{"compound": "Sc(SeH)3", "space_group": "P63/m", "method": "ML-r2SCAN with spin–orbit coupling", "conduction-band spin splitting [meV]": 0.0}
{"compound": "RhAl5", "space_group": "Cmmm", "method": "ML-r2SCAN", "electrical resistivity times electron mean free path (ρ·λ) for transport along the best axis [×10⁻¹⁶ Ω m²]": 9.4}
{"compound": "CaMg2ScPt4", "space_group": "P-3m1", "method": "ML-r2SCAN", "phonon free energy Fph(298 K) [meV per atom]": -35}
{"compound": "zinc telluride", "space_group": "P63mc", "system": "native Te interstitial (Te_i), in the growth environment that most promotes this defect", "method": "ML-r2SCAN with HSE06 band edges", "remark": "further charges may be stable", "formation energy in the -1 charge state with the Fermi level at the valence band maximum [eV]": 4.79}
{"compound": "Ca2GeTe2Se", "space_group": "Cmc21", "method": "ML-r2SCAN+rVV10", "ZPE [meV per atom]": 23.0}
{"compound": "Nb5CuSn3", "space_group": "P63/mcm", "method": "ML-r2SCAN", "interband contribution to ε2 at 3 eV": 14.8}
{"compound": "GaCoPd12", "space_group": "Amm2", "method": "ML-r2SCAN", "magnetization M [μ_B/atom]": 0.382}
{"compound": "Sr3Ac2S6", "space_group": "I4/mmm", "method": "ML-r2SCAN with spin–orbit coupling", "VB spin-splitting coefficient α [eV Å]": 0.0000}
{"compound": "Pd4AgMn15", "space_group": "P4/mmm", "method": "ML-r2SCAN", "DOS at EF [per eV per atom]": 0.471}
{"compound": "Ni2CO4", "space_group": "Pnma", "method": "ML-r2SCAN+U shifted to the HSE06 gap", "n∞": 1.89}
{"compound": "V3Ga2B8Pd6", "space_group": "Cmmm", "method": "ML-r2SCAN", "minimum unscreened plasma energy over polarizations [eV]": 1.87}
{"compound": "Sc2TiRu2", "space_group": "Cmmm", "method": "ML-r2SCAN", "modulus of elasticity in tension [GPa]": 163}
{"compound": "NaBi3Ge5O14(CrO4)", "space_group": "P1", "method": "ML-r2SCANh", "magnetization M [μ_B/atom]": 0.000}
{"compound": "MgMoO4", "space_group": "I41/a", "method": "ML-r2SCAN", "phonon free energy Fph(298 K) [meV per atom]": 48}
{"compound": "Hf35Sb11Se54 glass (at.%)", "method": "ML-r2SCAN+rVV10", "remark": "a learned potential made the glass", "average coordination number": 5.5}
{"compound": "Ga3AgGeS6", "space_group": "P21/c", "method": "ML-r2SCAN shifted to the HSE06 gap", "predicted absorption threshold measured from the band-gap energy [eV]": 0.190}
{"compound": "Na2AcS", "space_group": "R-3m", "method": "ML-r2SCAN+rVV10", "reflectance at the dip minimum [%]": 20.7}
{"compound": "Zr2Ta6Ti3Si7", "space_group": "Cm", "method": "ML-r2SCAN", "elastic stiffness C66 [GPa]": 132.3}
{"compound": "potassium peroxide", "space_group": "C2", "method": "ML-r2SCAN with spin–orbit coupling", "conduction-band spin-splitting coefficient α [eV Å]": 0.0546}
{"compound": "Ca2MnSn2O8", "space_group": "C2/m", "system": "temperature: 300 K", "method": "ML-r2SCAN+U", "median phonon scattering time for heat-carrying modes [ps]": 18.5}
{"compound": "YHo3Se6", "space_group": "P21/m", "method": "ML-r2SCAN", "electron polaron effective mass [m_e]": 0.85}
{"compound": "URu2Ge2", "space_group": "I4/mmm", "method": "ML-r2SCAN", "interband contribution to ε2 at 5 eV": 10.3}
{"compound": "Y10Zn17", "space_group": "Imm2", "method": "ML-r2SCAN", "elastic stiffness C66 [GPa]": 48.9}
{"compound": "MoOSi4", "space_group": "P4/mmm", "method": "ML-r2SCAN", "cohesive energy per atom [eV/atom]": 5.08}